Machine-learning estimates, not calculations

Calculations on ZrTe3(001) grown on IrGe4(10-11) with surrogate r2SCAN+rVV10 yield a work of separation of 0.5 J/m².
Calculations on R-3 MgPSe3(0001) on R-3m KLaO2(0001) with surrogate r2SCAN+rVV10 yield a work of separation of 0.2 J/m².
Calculations on Pt3Si(110) grown on Fe(100) with surrogate r2SCAN+rVV10 yield a work of separation of 4 J/m².
Calculations on Ti(0001) in contact with IrSi(011) with surrogate r2SCAN+rVV10 (remark: this method has passed no lab check, and failed one on pairs that react) yield a work of separation of 4.7 J/m².
Calculations on Pm-3m PdCu3(111) on Pm-3m Na3OCl(110) with surrogate r2SCAN+rVV10 (remark: this method failed a lab check: work of separation) yield a work of separation of 0.7 J/m².
Calculations on Y(0001) in contact with MoC(10−10) with surrogate r2SCAN+rVV10 (remark: this method has passed no lab check, and failed one on pairs that react) yield a work of separation of 4.2 J/m².
With surrogate r2SCAN+rVV10, we obtain for Cu2WS4(001) grown on Cu2ZnSnS4(001) a work of separation of 0.5 J/m².